Within ML-HSE06, Ba3ZrAlAsSe8 (space group P-1) is found to have a high-frequency dielectric constant ε_∞ of 6.2. Within ML-HSE06, Mg2Mn3O8 (space group C2/m) is found to have a high-frequency dielectric constant ε_∞ of 5.0. Within ML-HSE06, Li2In3SbO8 (space group P4332) is found to have a high-frequency dielectric constant ε_∞ of 3.4. BPS4 (space group P-42c) was studied in ML-r2SCAN and r2SCAN+rVV10, where its high-frequency dielectric constant ε_∞ equals 4.9. Within ML-HSE06, C2H6KO6P (space group P-1) is found to have a high-frequency dielectric constant ε_∞ of 2.3. Cs2VOF5 (space group I4mm) was studied in ML-r²SCAN, where its high-frequency dielectric constant ε_∞ equals 2.3. Zn2C2BrN3 (space group P42/mnm) was studied in ML-HSE06, where its high-frequency dielectric constant ε_∞ equals 3.3. Within ML-r²SCAN, KScTe2 (space group P63/mmc) is found to have an electronic part of the relative permittivity at the r²SCAN level of 6.9. Within ML-HSE06, RaYAgS3 (space group C2/m) is found to have a high-frequency dielectric constant ε_∞ of 5.6. Within ML-HSE06, Ba3CaSeO6 (space group R-3c) is found to have a high-frequency dielectric constant ε_∞ of 3.8. V2Te3I4 (space group P-3m1) was studied in ML-HSE06, where its high-frequency dielectric constant ε_∞ equals 7.9. CuMnIn2F6 (space group P-4m2) was studied in ML-HSE06, where its high-frequency dielectric constant ε_∞ equals 3.7. Within ML-r2SCAN+U and HSE06, ZnGaH5 (space group C2/c) is found to have a high-frequency dielectric constant ε_∞ of 3.4. Within ML-r²SCAN, InGa3O4(OH)4 (space group P-1) is found to have an electronic part of the relative permittivity at the r²SCAN level of 3.4. Within ML-HSE06, Ag2MgSiS4 (space group Pc) is found to have a high-frequency dielectric constant ε_∞ of 4.9. Mn3C11S6N10 (space group C2/m) was studied in ML-r²SCAN, where its electronic part of the relative permittivity at the r²SCAN level equals 3.6. RbBiTe2 (space group R-3m) was studied in ML-HSE06, where its high-frequency dielectric constant ε_∞ equals 10. Within ML-r2SCAN and r2SCAN+rVV10, Mg3Cd4HgTe8 (space group P1) is found to have a high-frequency dielectric constant ε_∞ of 6.8. SrBePdBr6 (space group P1) was studied in ML-HSE06, where its high-frequency dielectric constant ε_∞ equals 3.5. Zr2ScV3O10 (space group Cmmm) was studied in ML-r²SCAN, where its electronic part of the relative permittivity at the r²SCAN level equals 5.8. Within ML-r2SCAN and r2SCAN+rVV10, SrAu2GeSeO3 (space group P21/c) is found to have a high-frequency dielectric constant ε_∞ of 5.5. Within ML-r²SCAN, IrBTe (space group Pbca) is found to have an electronic part of the relative permittivity at the r²SCAN level of 20. CaY2O4 (space group Pnma) was studied in ML-HSE06, where its high-frequency dielectric constant ε_∞ equals 3.7. ScYO3 (space group Pnma) was studied in ML-r2SCANh, where its high-frequency dielectric constant ε_∞ equals 4.1. Lu3ScSn2S10 (space group Pmmn) was studied in ML-r²SCAN, where its high-frequency dielectric constant ε_∞ equals 6.5. Within ML-r2SCAN+rVV10 and HSE06, Mg4MnSe5 (space group I-4) is found to have a high-frequency dielectric constant ε_∞ of 4.4. NaGeTe2AsP2 (space group P21) was studied in ML-r²SCAN, where its electronic part of the relative permittivity at the r²SCAN level equals 9. ScTi2O5 (space group Cc) was studied in ML-HSE06, where its high-frequency dielectric constant ε_∞ equals 5.4. Within ML-HSE06, americium oxybromide (space group P4/nmm) is found to have a high-frequency dielectric constant ε_∞ of 4.5. Within ML-HSE06, BaPdTe (space group I41md) is found to have a high-frequency dielectric constant ε_∞ of 9. Within ML-r²SCAN, PdSiS (space group Pca21) is found to have an electronic part of the relative permittivity at the r²SCAN level of 19. Y8O8Te3Se (space group P4/mmm) was studied in ML-r²SCAN, where its high-frequency dielectric constant ε_∞ equals 6.1.